Surrogate-model predictions

Migration of interstitial bromine in CaF2 in Fm-3m (fluorite-type, charge -1) was studied in surrogate r2SCAN, where its migration barrier equals 0.86 eV.
Within ML-predicted HSE06, boron in place of one silicon atom paired with hafnium substituting for silicon in α-quartz SiO2 (remark: shallow levels aren't counted) is found to have a transition level for 0/-1 relative to the VBM of 2.1 eV.
Within ML-predicted r2SCAN, Ta atom at an interstitial site [0] in orthorhombic Si2N2O is found to have a migration barrier of 0.93 eV.
Au in interstitial configuration carrying total charge 0 in BeO in P63mc (wurtzite) was studied in ML-estimated r2SCAN, where its migration energy equals 0.9 eV.
A nearest-neighbor pair of a vacant W site and substitutional Mn on the W sublattice in 2H-WSe2 in P63/mmc was studied in ML-estimated HSE06 (remark: shallow levels aren't counted), where its position of the -1/-2 level above the VBM equals 1.07 eV.
A nearest-neighbor pair of substitutional Zr on the Hf sublattice and a Li_Hf substitution in HfO2 in Pca21 was studied in ML-HSE06, where its binding energy (Fermi level at the conduction band's bottom) equals -0.31 eV.
Within ML-estimated hybrid DFT (HSE06), a silicon vacancy complexed with a vanadium substitutional on carbon in 4H-silicon carbide is found to have a binding energy (positive if they attract) (vanadium_C(+2) + v_Si(0) → vanadium_C–v_Si(+2)) of 3.83 eV.
Within surrogate HSE06, a complex of Be substituting for C and the F_i defect at nearest-neighbour separation in diamond (C) is found to have a neutral-state association energy of 3.58 eV.
The B_Ge-Ni_i complex in SiGe, ordered as zinc blende (the real alloy is random) was studied in estimated HSE06, where its binding energy for B_Ge(-1) + Ni_i(+1) → B_Ge–Ni_i(0) equals 0.49 eV.
Zinc at an aluminum site beside lanthanum replacing an aluminum atom in wurtzite AlN was studied in surrogate HSE06 (remark: shallow levels aren't counted), where its energy of the +1/0 transition above the valence band top equals 0.49 eV.
Within surrogate r2SCAN, migration of interstitial iron in Y3Al5O12 in Ia-3d (garnet, charge +1) is found to have a hopping barrier for long-range diffusion of 0.52 eV.
The nearest-neighbour pair of the Ta_Zn substitutional defect and S occupying one O site in wurtzite ZnO was studied in estimated HSE06, where its binding energy (positive if they attract) (Fermi level at the valence band's top) equals -0.31 eV.
Within ML-HSE06, Hf occupying one Ti site as a nearest neighbour of one Cu atom in an interstitial position in rutile TiO2 is found to have a complex binding energy, Hf_Ti(0) + Cu_i(0) → Hf_Ti–Cu_i(0) of 0 eV.
The N interstitial directly beside one Mn atom in an interstitial position in zinc-blende ZnSe was studied in surrogate HSE06, where its Fermi-level-dependent binding energy at mid-gap equals 1.34 eV.
One Sr atom in place of a host Zr atom paired with the C interstitial at nearest-neighbour distance in baddeleyite (ZrO2) was studied in ML-predicted HSE06 (remark: shallow levels aren't counted), where its ε(-3/-4) referenced to the valence band edge equals 4.15 eV.
Within estimated r2SCAN, He_int in TiN in Fm-3m (rock-salt) is found to have a migration barrier of 0.7 eV.
Within surrogate HSE06, F on the O sublattice in the first coordination shell of the S_O substitutional defect in rutile SnO2 in P42/mnm is found to have a binding energy (positive if they attract) (F_O(+1) + S_O(+6) → F_O–S_O(+7)) of -1.29 eV.
Within ML-estimated HSE06, Ru on interstitial sites [+2] in InGaAs2 (ordered zinc-blende) is found to have an activation energy for migration of 0.97 eV.
Within ML-estimated HSE06, substitutional Hf on the In site paired with a single S atom replacing P at nearest-neighbour distance in zinc-blende InP in F-43m is found to have an energy lowering upon pairing, Hf_In(+1) + S_P(+1) + 2 e⁻ → Hf_In–S_P(0) of -0.35 eV.
Within surrogate HSE06, a vacancy of B next to interstitial Cu in cubic BAs in F-43m is found to have a neutral complex dissociation energy of 2.92 eV.
A complex of Se on the Si site and an extra, interstitial H atom in silicon was studied in estimated HSE06, where its pair binding energy at total charge 0 equals 1.42 eV.
Within surrogate HSE06, a complex of substitutional Al on the B site and S on the N sublattice at nearest-neighbour separation in bulk hexagonal BN is found to have a binding energy (positive if they attract) (Al_B(0) + S_N(0) → Al_B–S_N(0)) of 1.35 eV.
Within surrogate HSE06, Zr occupying one Si site adjacent to substitutional Li on the Si site in beta-Si3N4 is found to have a complex binding energy, Li_Si(+1) + Zr_Si(0) → Li_Si–Zr_Si(+1) of 0.8 eV.
Within estimated HSE06, Li at a Ga site paired with an extra, interstitial Mn atom in crystalline InGaZnO4, with Ga and Zn ordered in rows is found to have a binding energy of the pair in charge state 0 of 2.58 eV.
Within ML-predicted HSE06, the nearest-neighbour configuration of Ca on the Y sublattice and the Fe interstitial in cubic Y2O3 in Ia-3 is found to have an energy gain upon Ca_Y(-1) + Fe_i(+1) → Ca_Y–Fe_i(0) of 0.51 eV.
K on La's site next to Sr on La's site in rhombohedral LaAlO3 was studied in ML-HSE06, where its equilibrium binding energy at mid-gap equals -0.28 eV.
The O_P-Zr_Ga complex in zinc-blende GaP was studied in ML-estimated HSE06 (remark: shallow levels aren't counted), where its 0/-1 level, VBM-referenced equals 2.08 eV.
Within ML-estimated r2SCAN, migration of interstitial palladium in Cu2O in Pn-3m (cuprite, charge 0) is found to have a migration enthalpy of 0.6 eV.
Within ML-predicted HSE06, the Li_i defect in the first coordination shell of N at a site normally held by O in α-Al2O3 (remark: shallow levels aren't counted) is found to have an energy of the 0/-2 transition below the conduction band bottom of 0.05 eV.
Within ML-estimated HSE06, a single O atom replacing N immediately neighbouring Hf occupying one Ga site in hexagonal GaN (remark: shallow levels aren't counted) is found to have a transition level above valence band (+2/0) of 3.06 eV.
Bromine in place of one germanium atom paired with palladium substituting for germanium in germanium was studied in surrogate HSE06, where its binding energy evaluated at the conduction band's bottom equals 1.38 eV.
The interstitial Mn atom with charge 0 in rock-salt MgO was studied in ML-predicted r2SCAN, where its hopping barrier for long-range diffusion equals 0.25 eV.